Estimates for ideal, clean interfaces

ML-predicted r²SCAN+rVV10 predicts that the ZnTe(110)/Xe(110) interface has a work of separation of 0.19 J/m².
ML-predicted r²SCAN+rVV10 gives the CuTe(001)/Cu(111) interface a work of separation of 1.05 J/m².
ML-predicted r²SCAN+rVV10 predicts that the ZrTe3(001)/ferroelectric orthorhombic HfO2(110) interface (remark: this method failed a lab check: work of separation) has a work of separation of 0.62 J/m².
ML-predicted r²SCAN+rVV10 predicts that the SiO2(101) [I-42d]/CaCd2Sb2(01-11) interface has a work of separation of 2.11 J/m².
ML-predicted r²SCAN+rVV10 gives the Sn(110)/B6As(01-12) interface (remark: this method failed a lab check: work of separation) a work of separation of 2.09 J/m².
ML-predicted r²SCAN+rVV10 predicts that Cmcm ScSi(010) on Fm-3m SrS(100) (remark: this method failed a lab check: work of separation) has a work of separation of 0.61 J/m².
ML-predicted r²SCAN+rVV10 predicts that the BaNbO3(111)/Al(110) interface has a work of separation of 2.46 J/m².
ML-predicted r²SCAN+rVV10 predicts that the NbAs(101)/bcc W(100) interface has a work of separation of 4.31 J/m².
ML-predicted r²SCAN+rVV10 predicts that the TaN(10-10) [P-62m]/Na(111) interface has a work of separation of 1.91 J/m².
ML-predicted r²SCAN+rVV10 gives the Ta2C(0001)/NiSi(011) interface a work of separation of 4.92 J/m².
ML-predicted r²SCAN+rVV10 predicts that the NaScO2(0001)/YCuO2(11-20) interface has a work of separation of 1.18 J/m².
ML-predicted r²SCAN+rVV10 gives the V2AlC(0001)/PtSi(100) interface a work of separation of 4.39 J/m².